FeGeAu₃₀ [P1, No. 1] was studied in ML-r2SCAN, where its rigidity modulus equals 17.0 GPa.
An isolated La solute atom in Ir [Fm-3m, No. 225] was studied in ML-r2SCAN, where its solution energy referenced to the solute's elemental chemical potential equals 1.77 eV.